Machine-learning estimates for possibly hypothetical materials (not simulated directly):

[ML-r²SCAN] Sc3SrAs3 [P6_3/mmc]: bulk resistivity at room temperature = 68 μΩ cm
[ML-r2SCAN+rVV10] monolayer molybdenum diselenide/tungsten(100): energy per unit area to separate the interface into unrelaxed slabs = 2.07 J m⁻²